Estimates, from a fitted model

# ML-estimated thermionic work function [electron volts]; ML-estimated highest Γ-point phonon frequency [meV]; ML-estimated thermal conductivity [W/(m K)]; ML-estimated bulk modulus [GPa]; ML-estimated formation enthalpy per atom [eV/atom]
YGe6 (Pm-3m, #221): 4.35 30 19 74 -0.23
Cr0.2Mn0.8S: 4.60 42 2.3 61 -1.0
CsSr2As2: 2.21 24 1.0 27.0 -1.0
CuGa2O4 (copper(II) gallate): 6.10 90 6.2 181 -1.9
Ca0.4Sr0.6Ir1.91As2: 3.16 36 6.0 101 -0.67
V2SiTe4: 4.72 52 1.7 43.4 -0.44
BiInSSe2: 5.19 32 0.73 40.9 -0.49
BaCr: 2.51 22 2.9 18.6 0.18
La0.61Sr0.39B6: 2.56 140 48 171 -0.48
Sr5Ni3 (I4cm): 2.52 23 6.4 23.1 -0.04
Y0.01Yb0.99: 2.60 15 1.5 16.3 -0.04
CH5N2SnF3: 5.08 380 1.1 14.9 -0.9